Estimates for ideal, clean interfaces

Within ML-predicted r2SCAN+rVV10, CsCl-type LiTl(100) on a tetragonal Ta5Si3(110) substrate is found to have a work of separation of 2.6 J/m².
Within ML-predicted r2SCAN+rVV10, C15 ScNi2(110) on an orthorhombic AuSn4(010) substrate is found to have a work of separation of 2.8 J/m².